Estimated by a model fitted to DFT

ML-predicted DFT-HSE06 gives the Fe–Sn complex (Fe_{i}–Sn_{Si}) in low quartz (silica) a binding energy (positive if they attract) (Sn_Si(-1) + Fe_i(-1) → Sn_Si–Fe_i(-2)) of 0.97 eV. ML-estimated DFT-HSE06 predicts that the Cr–Bi complex (Cr_{i}–Bi_{Ge}) in germanium (remark: shallow levels aren't counted) has a transition level above valence band (+1/0) of 0.74 eV.